Surrogate-model predictions for real and hypothetical materials (not simulated directly):

Formula  Symmetry  Functional  Electron-phonon resistivity at 300 K [μΩ·cm]
ScNi$_2$P$_2$  I4/mmm  ML-PBEsol + spin-orbit coupling  17.5
NaPbBr$_4$  I$\bar{4}$2m  ML-DFT (PBEsol)  74
YbRhIn$_5$  P4/mmm  ML-PBEsol + spin-orbit coupling  13.9
Mg$_6$Cr$_{15}$Au$_4$N$_{25}$  P1  ML-r2SCAN meta-GGA  133
lanthanum monosilicide  Cmcm  ML-r2SCAN meta-GGA  51
MgZn$_2$In  Amm2  ML-r2SCAN meta-GGA  9.0
SbTeRu$_3$S$_2$  C2/c  ML-r2SCAN meta-GGA  95
YPd$_4$Ge$_{12}$  Im$\bar{3}$  ML-PBEsol + spin-orbit coupling  94
La6PtTe2  P-62m  ML-DFT (PBEsol)  155
Ni$_2$CuAs  P6$_3$/mmc  ML-r2SCAN meta-GGA  16.4
MgZn5  P6/mmm  ML-r2SCAN meta-GGA  9.1
Y$_6$VS$_8$  Fm$\bar{3}$m  ML-r2SCAN meta-GGA  46.4
BaLaCu$_2$O$_2$  Immm  ML-r2SCAN meta-GGA  36.2
La$_3$V$_6$Sn$_9$Ir$_6$Pd$_2$Pt  Pmm2  ML-r2SCAN meta-GGA  119
YTiGe  P4/nmm  ML-DFT (PBEsol)  48
CaBeSi  P6$_3$/mmc  ML-r2SCAN meta-GGA  62
Rh$_3$Pb  Fm$\bar{3}$m  ML-PBEsol + spin-orbit coupling  29.7
LiLaSn2  Cmcm  ML-PBEsol + spin-orbit coupling  52
Au$_4$Ge$_3$P$_5$  P1  ML-r2SCAN meta-GGA  66
Ba$_2$Ti$_9$Cu$_4$Ge$_3$Pt$_5$  I4mm  ML-r2SCAN meta-GGA  61
FeMgPt  P$\bar{3}$1m  ML-r2SCAN meta-GGA  10.4
Ca$_3$Ho$_2$Cu$_{15}$  P$\bar{4}$m2  ML-r2SCAN meta-GGA  18.5
SrNi$_8$Pd$_7$  Pmm2  ML-PBEsol + spin-orbit coupling  13.4
Hf$_5$HgAu$_8$  P$\bar{6}$m2  ML-r2SCAN meta-GGA  54